Ca2TaNbN4 (10-1) surface (P2/m, no. 10) by ML-r2SCAN meta-GGA => surface formation energy 0.99 J/m^2
BiOF (P4/nmm), Co on Bi's site by ML-HSE06 hybrid DFT (remark: further charges may be stable) => charge-state transition level (+1/0) referenced to the VBM 0.41 eV
crystalline Cu3RuN4/ZrO2 stack by ML-r2SCAN meta-GGA (remark: a learned potential made the glass) => unrelaxed Wad 1.64 J/m^2
Ti3Rh5 deposited on AlGaN2 (0001) by ML-r²SCAN with HSE06 band edges (remark: this method failed a lab check) => Schottky barrier height for electrons 1.71 eV
glassy Ge0.7B0.3O1.85 by ML-r²SCAN with HSE06's shift (remark: a learned potential made the glass; this method failed a lab check) => predicted Tauc gap 5.42 eV
YHf2BiS4 (Cccm, no. 66) by ML-r²SCAN+rVV10 => predicted band gap 0.00 eV
Sc2V4O9 (P1, no. 1) by ML-r²SCAN+U => ε∞ 5.58
BaSr3Hf2Se8 (C2/c, no. 15), at 300 K by ML-r²SCAN+rVV10 => isotopically pure lattice thermal conductivity 0.99 W/(m·K)